Approximate values: calculated results with some random noise added.

Q: What is the approximate r2SCAN meta-GGA partition energy (inside Al0.25Ga0.75N less inside GaN) for Cd_Al or Cd_Ga at the Al0.25Ga0.75N/GaN(0001) interface (2.85×10¹⁴ atoms/cm²)? A: about 0.10 eV.
Based on approximate HSE06+SOC, the segregation energy from the bulk for S for Si in plane 3 (site 1, with 3 Ge and 1 Si as neighbours) at a contact of amorphous Ti0.33(Si,Ge)0.67 on Si0.5Ge0.5, sample 4 is estimated at about -1.23 eV.
The approximate r2SCAN meta-GGA prediction for the migration barrier (within the (0 0 1) plane) of Li migration by the interstitial mechanism in InGaAs2 (P-4m2, ordered zinc-blende, charge +1) is about 0.90 eV.
If approximate HSE06 hybrid DFT is used for a Ga substitutional on Sn next to a Zn substitutional on Sn in cassiterite (stannic oxide) (remark: the host may rearrange around Ga_Sn–Zn_Sn(0)), the resulting binding energy (positive if they attract) (between neutral defects) is 1.34 eV.
This section concerns a F substitutional on O next to an In substitutional on Zn in zinc(II) oxide, whose transition level below conduction band (+2/0) in approximate HSE06 hybrid DFT is 0.15 eV.
